Every entry in this file is a machine-learned estimate of what the listed functional would return, not a calculated or measured result. Some random noise has been added.

We consider a defect pair of Pt in an interstitial position and Hf in an interstitial position in wurtzite AlN, for which the estimated HSE binding energy (positive if they attract) (between neutral defects) is 2.3 eV.
This section concerns a vacant site bordered by four Sn in substitutional positions in diamond cubic Si (Fd-3m) with an interstitial boron atom attached (remark: all defects neutral), whose incremental interstitial binding energy in estimated HSE is 4.2 eV.
The estimated r²SCAN prediction for the work of separation of an interface holding 0.45 ML of magnesium between tungsten(110) and titanium nitride (110) (remark: not checked against measurements) is about 2.26 J/m^2.
At the estimated HSE level, the complex binding energy (neutral pair from neutral constituents, positive means attraction) for a pair made of carbon in an interstitial position and vanadium replacing silicon in beta-silicon nitride is about 4.1 eV.
The entry for a Mn interstitial neighboring a substitutional Ta impurity at the Si site in zinc-blende SiGe (chemically ordered alloy) records the estimated HSE binding energy (positive if they attract) (between neutral defects) as 1.35 eV.
Note on the ruthenium(0001)/Ti-terminated lead titanate (100) boundary decorated with an amount of chlorine equivalent to 0.75 ML (remark: not checked against measurements): work of adhesion (energy per area to part the interface into relaxed surfaces, leaving the impurity where the energy is lower) with estimated r²SCAN is 0.3 J/m^2.
The short answer is that the estimated r²SCAN work of separation (relaxed separated slabs minus the joined interface, per unit area, with the impurity on its preferred side) for the nickel monoaluminide (110)/vanadium carbide (001) junction incorporating chlorine at an areal density of 5.2 nm^-2 (remark: not checked against measurements) is 0.1 J/m^2.
With exchange and correlation described by estimated r²SCAN, the interfacial dopant segregation energy for an interface between calcium (fcc) and silicon(110) containing an extra zirconium atom between lattice sites (remark: an idealized interface) is -1.1 eV.
The short answer is that the estimated r²SCAN relaxed work of adhesion for an interface holding a sheet density of 1.1e15 titanium atoms per cm² between tin(100) and tetragonal zirconia-structured zirconia(001) (remark: not checked against measurements) is 2.4 J/m^2.
What does estimated HSE give for the binding energy E_b for neutral defects (energy released on pairing) of a Co–Be defect pair (Co_i–Be_Si) in zinc-blende GeSi (F-43m, ordered alloy)? 1.9 eV.
As for the dititanium nitride/silicon(001) heterointerface hosting the B_Si substitutional defect (remark: an idealized interface), the segregation energy (energy change on moving the dopant from inside the semiconductor to its most stable interface site) with estimated r²SCAN comes out at -0.89 eV.
The estimated r²SCAN number for the interface segregation energy (referenced to the dopant inside the semiconductor, negative if the best interface site attracts it) of a single zinc interstitial at the boundary between silicon(111) and a film of platinum (fcc) (remark: an idealized interface) is -3.73 eV.
For the Cl_{Te}–Zr_{Zn} complex in zinc-blende ZnTe, estimated HSE gives the complex binding energy (energy released on pairing) for neutral pair from neutral constituents as 0.8 eV.
